Rough figures, taken from calculations and perturbed at random

formula & space group & system & method & remark & result \\
\hline
baddeleyite-type HfO₂ & - & copper–lutetium complex (Cuᵢ–Lu_Hf) & approximate HSE06 & - & complex binding energy for Fermi level in the middle of the gap (positive means attraction) 0.43 eV \\
beta-Si₃N₄ & - & vacancy–magnesium complex (V_N–Mg_Si) & approximate HSE06 & - & complex binding energy for Mg_Si²⁻ + V_N⁰ ⇌ (Mg_Si-V_N)²⁻ (positive means attraction) 2.25 eV \\
Si & - & sulfur–carbon complex (S_Si–C_Si) & approximate HSE06 & - & (+/0) level relative to the valence band maximum 0.24 eV \\
ordered Hf₀.₅Zr₀.₅O₂ & Pc & vacancy–strontium complex (V_O–Sr_Hf), an ordered alloy & approximate HSE06 & - & (2−/4−) level relative to the valence band maximum 5.88 eV \\
theta-Al₂O₃ & - & vacancy–magnesium complex (V_Al–Mg_Al) & approximate HSE06 & Mg_Al–v_Al(+2) can rearrange into a lower defect; the host may rearrange around Mg_Al–v_Al(+2); Mg_Al–v_Al can rearrange into a lower defect; the host may rearrange around v_Al(+1) & complex binding energy for Mg_Al⁺ + V_Al⁺ ⇌ (Mg_Al-V_Al)²⁺ (positive means attraction) 0.53 eV \\
rutile GeO₂ & P4₂/mnm & nitrogen–gallium complex (N_O–Ga_Ge) & approximate HSE06 & Ga_Ge–N_O(+3) has rearranged away from the named sites & (3+/−) level relative to the valence band maximum 0.74 eV \\
α-quartz SiO₂ & P3₂21 & germanium–gallium complex (Ge_Si–Ga_Si) & approximate HSE06 & - & complex binding energy for neutral pair from neutral constituents (positive means attraction) -0.03 eV \\
ZnTe & F-43m & Cl on Te's site next to Cl on Te's site & approximate HSE06 & the host may rearrange around Cl_Te–Cl_Te(0); the host may rearrange around Cl_Te–Cl_Te(-2) & (0/2−) level relative to the valence band maximum 1.7 eV \\
Ga1 N1 & - & sulfur–cadmium complex (S_N–Cd_Ga) & approximate HSE06 & - & (+/0) level relative to the valence band maximum 0.15 eV \\
zinc-blende InP & F-43m & Sn on In's site next to a vacancy of In & approximate HSE06 & Sn_In–v_In(+1) can rearrange into a lower defect; Sn_In–v_In can rearrange into a lower defect; v_In(0) can rearrange into a lower defect; the host may rearrange around v_In(0); v_In can rearrange into a lower defect & complex binding energy for Sn_In⁺ + V_In⁰ ⇌ (Sn_In-V_In)⁺ (positive means attraction) 0.09 eV \\
monoclinic Ga₂O₃ & - & zirconium–tin complex (Zr_Ga–Sn_Ga) & approximate HSE06 & - & complex binding energy for Fermi level at the conduction band minimum (positive means attraction) -0.37 eV \\
diamond (C) & - & hydrogen–vacancy complex (Hᵢ–V_C) & approximate HSE06 & - & (0/−) level relative to the valence band maximum 2.85 eV \\
As1 Ga1 & - & Nᵢ migration, net charge 0, unpaired electrons: 1 & approximate HSE06 & - & migration barrier for 3D diffusion 1.01 eV \\
rhombohedral LaAlO₃ & R-3c & strontium–nitrogen complex (Sr_La–N_O) & approximate HSE06 & - & complex binding energy for Fermi level at the conduction band minimum (positive means attraction) -0.21 eV \\
c-BN & - & sulfur–carbon complex (S_N–C_B) & approximate HSE06 & C_B–S_N can rearrange into a lower defect & complex binding energy for Fermi level in the middle of the gap (positive means attraction) -0.52 eV \\
Ge & - & antimony–nitrogen complex (Sb_Ge–N_Ge) & approximate HSE06 & - & complex binding energy for neutral pair from neutral constituents (positive means attraction) 1.67 eV \\
Ga1 In1 O4 Zn1 & P2/m & hydrogen–vacancy complex (Hᵢ–V_Ga), an ordered alloy & approximate HSE06 & the host may rearrange around v_Ga–H_i(+1) & (+/2−) level relative to the valence band maximum 1.65 eV \\
4H-SiC & P6₃mc & beryllium atom occupying a silicon lattice site (Be_Si) & approximate HSE06 & - & (−/2−) level relative to the valence band maximum 0.81 eV \\
2H-WS₂ & - & nitrogen–molybdenum complex (N_S–Mo_W) & approximate HSE06 & - & complex binding energy for Mo_W⁰ + N_S⁰ ⇌ (Mo_W-N_S)⁰ (positive means attraction) 0.17 eV \\
C-type Y₂O₃ & - & germanium–calcium complex (Ge_Y–Ca_Y) & approximate HSE06 & some electrons of Ca_Y–Ge_Y(-3) may be the host's own; some electrons of Ge_Y(-2) may be the host's own & complex binding energy for Ca_Y⁻ + Ge_Y²⁻ ⇌ (Ca_Y-Ge_Y)³⁻ (positive means attraction) -0.43 eV \\
monoclinic ZrO2 & P21/c & C on O's site next to Mg on Zr's site & approximate HSE06 & C_O(+6) may not be converged & complex binding energy for C_O⁶⁺ + Mg_Zr²⁻ ⇌ (C_O-Mg_Zr)⁴⁺ (positive means attraction) 3.5 eV \\
2H-MoS₂ & - & vacancy–tantalum complex (V_Mo–Ta_Mo) & approximate HSE06 & Ta_Mo–v_Mo(-3) may not be converged & (2−/3−) level relative to the valence band maximum 1.55 eV \\
Ga1 Sb1 & - & vacancy–tellurium complex (V_Sb–Te_Sb) & approximate HSE06 & Te_Sb–v_Sb(0) can rearrange into a lower defect; the host may rearrange around Te_Sb–v_Sb(0); Te_Sb–v_Sb can rearrange into a lower defect; v_Sb can rearrange into a lower defect & complex binding energy for neutral pair from neutral constituents (positive means attraction) 0.85 eV \\
wurtzite BeO & P63mc & vacancy of O next to a vacancy of O & approximate HSE06 & - & (0/−) level relative to the valence band maximum 8.09 eV \\